According to ML-r2SCAN, Zr3Cu2Au4 in C2/m has an imaginary part of the dielectric function at 633 nm of 22.0.

At the ML-r2SCAN level, triclinic Ni3Ta2O8 (nickel tantalum oxide) in P-1 (absolute temperature 300 K) shows a median phonon mean free path for heat conduction of 61 nm.

According to ML-r2SCAN+U, orthorhombic UGd3O4Cl4 in Pmm2 has a maximum local spin magnetic moment μ_spin within a sphere of 6.96 μB.

At the ML-r2SCAN level, monoclinic Pd8Ag2Ga intermetallic in C2/m shows a root mean square (RMS) electron velocity on the Fermi surface of 3.34 ×10⁵ m/s.

At the ML-r2SCAN+rVV10 shifted to the HSE06 gap level, triclinic GeSiS in P-1 shows an estimated absorption edge offset above Eg of 0.384 eV.

At the ML-r2SCAN level, rhombohedral Y8GeH3Se4 in R-3m shows a ρλ product along the best axis of 24.0 ×10⁻¹⁶ Ω m².

According to ML-r2SCAN, orthorhombic Y12Cu5Sn intermetallic in Immm has an interband ε2 averaged over 800–2500 nm of 39.6.

According to ML-r2SCAN+rVV10, triclinic AlBi2YCa4O12 in P1 has an average volume per atom of 12.9 A^3/atom.

At the ML-r2SCAN level, tetragonal RhAu4Zn5 intermetallic in P4/mmm shows an average volume per atom of 14.9 A^3/atom.

According to ML-r2SCAN, hexagonal Ca8NiAu3 intermetallic in P63mc has an elastic stiffness C13 of 25 GPa.

According to ML-r2SCAN+rVV10, orthorhombic Fe3Sb2Te16 in Cmcm has a maximum local spin magnetic moment μ_spin within a sphere of 2.61 μB.

According to ML-r2SCAN, tetragonal BaLi2Se2 (barium lithium selenide) in I4/mmm has an elastic stiffness C66 of 29.4 GPa.